{"formula": "YScCl6", "sg": "C2", "xc": "ML-r²SCAN shifted to the HSE06 gap + SOC", "double refraction for 589 nm light": 0.040}
{"formula": "AlBiPd2S5", "sg": "Pnma, No. 62", "xc": "ML-r²SCAN+rVV10 shifted to the HSE06 gap", "double refraction for 589 nm light": 0.62}
{"formula": "Sn4Mg3ClF19", "sg": "Cc, No. 9", "xc": "ML-r²SCAN+rVV10 shifted to the HSE06 gap", "double refraction for 589 nm light": 0.039}
{"formula": "P2C13Cl17O2F7", "sg": "C2, No. 5", "xc": "ML-r²SCAN+rVV10 shifted to the HSE06 gap", "double refraction for 589 nm light": 0.129}
{"formula": "Mg3AgBa2F12", "sg": "C2/m, No. 12", "xc": "ML-r²SCAN+U shifted to the HSE06 gap", "double refraction for 589 nm light": 0.076}
{"formula": "C4H5O4NPb", "sg": "P-1, No. 2", "xc": "ML-r²SCAN+rVV10 shifted to the HSE06 gap", "double refraction for 589 nm light": 0.178}
{"formula": "Bi2Ag4K2Br9Cl3", "sg": "R-3, No. 148", "xc": "ML-r²SCAN+rVV10 shifted to the HSE06 gap", "double refraction for 589 nm light": 0.053}
{"formula": "PdBiRb2CsF8", "sg": "R3, No. 146", "xc": "ML-r²SCAN shifted to the HSE06 gap", "double refraction for 589 nm light": 0.0202}